Machine-learning estimates, not calculations

a cubic CdSe(110)/cubic BP(100) stack was studied in ML-estimated r2SCAN+rVV10, where its work of separation equals 1.16 J/m².